tetragonal La<sub>2</sub>Cu<sub>2</sub>Sn (P4/mbm) | ML-r²SCAN | elastic constant (C13) 54 GPa
tetragonal Th<sub>8</sub>Ni<sub>3</sub>Ge<sub>5</sub>As<sub>3</sub> (P4/mmm) | ML-r²SCAN | spin polarisation of current 5 %